These calculated values have been blurred a little, so none is exact.

The approximate r²SCAN+rVV10 with HSE06 band edges functional places the CBO (SnS relative to MoSeS) for SnS on MoSeS at 1.13 eV.
Density functional theory with approximate hybrid DFT (HSE06) puts the charge-state transition level (+2/+1) referenced to the VBM for Nb replacing Hf adjacent to interstitial O in monoclinic HfO2 (P21/c) (remark: Nb_Hf–O_i(+1) is lower with its parts further apart) at about 1.01 eV.
Evaluating the per-defect segregation energy for a Σ11(113) grain boundary in Co with Si for its tight atom with approximate DFT (r2SCAN) gives 0.26 eV.
The approximate hybrid DFT (HSE06) functional places the pair binding energy (neutral defects, positive if bound) for La replacing Ca adjacent to La replacing Ca in fluorite CaF2 at 0.59 eV.
Within the approximate r²SCAN+rVV10 approximation, the W_sep for Hf (0001)/LuS (100) takes the value 1.74 J/m².
We consider F replacing C adjacent to Ge replacing Si in 4H-SiC, for which the approximate hybrid DFT (HSE06) metastable charge-state transition level (+2/+1) referenced to the VBM is 1.04 eV.
Entry for Si on Hf's site next to a vacancy of Hf in monoclinic HfO2 (P21/c) (remark: Si_Hf–v_Hf can rearrange into a lower defect): approximate DFT (r2SCAN) metastable charge-state transition level (-1/-2) referenced to the VBM = about 0.79 eV.
Next is P replacing Te adjacent to H in an interstitial position in ZnTe, where approximate hybrid DFT (HSE06) puts the pair binding energy (neutral defects, positive if bound) at about 2.8 eV.
For B substituting for Ge or Si at the Si0.5Ge0.5/Si(001) heterointerface (sheet concentration of 1.69×10¹⁴ atoms/cm²) (remark: the alloy is an ordered stand-in), the approximate hybrid DFT (HSE06) segregation energy from bulk Si is about -0.21 eV.
The value we adopt for the approximate r²SCAN+rVV10 with HSE06 band edges VBO (GeBi2Te4 relative to HfS2) of the HfS2/GeBi2Te4 vdW heterojunction (remark: this method failed a lab check: barrier for holes) is 1.26 eV.
The approximate hybrid DFT (HSE06) number for the charge-state transition level (+1/-1) under the CBM of C replacing O adjacent to Hf replacing Ga in beta-Ga2O3 (C2/m) is about 0.60 eV.
Note on Cl diffusing interstitially in GaSb (1- charge state): E_mig for 3D diffusion with approximate hybrid DFT (HSE06) is 1.09 eV.
For Al diffusing interstitially in tetragonal SnO (3+ charge state) (remark: The lowest form's or the saddle's largest moves, in the smaller cell and then in HSE06, add up to over 0.8 Å, so HSE06's value is less sure), the approximate DFT (r2SCAN) upper-bound estimate of the three-dimensional migration energy barrier is 2.8 eV.
Estimated VBO (InGaSb2 relative to KPrTe2) for the InGaSb2 (100) [zincblende (110)]/KPrTe2 (10-14) heterojunction (remark: 4f levels left out) (approximate r²SCAN+rVV10 with HSE06 band edges): 1.24 eV.
Checked the approximate HSE06 + spin-orbit coupling VBO (Hg0.25Zn0.3125Mg0.4375S0.75Se0.25 relative to Zn0.875Cd0.125S0.6875Te0.3125) for the junction between Hg0.25Zn0.3125Mg0.4375S0.75Se0.25 and Zn0.875Cd0.125S0.6875Te0.3125 on a (001) ZnSe substrate and got -0.95 eV.
